Surrogate-model predictions (not first-principles results).

Compound & Functional & Interfacial energy [J m⁻²] \\
\hline
AlGaN$_{2}$(000-1) covered by titanium monotelluride & ML-r²SCAN & -0.7 \\
NiZn on Si(111), with segregated W & ML-r²SCAN & 0.4 \\
TiSb on GaAs(110) & ML-r²SCAN & 0.6 \\
β-Ga$_{2}$O$_{3}$(100) covered by Pt$_{3}$In & ML-r²SCAN & 1.5 \\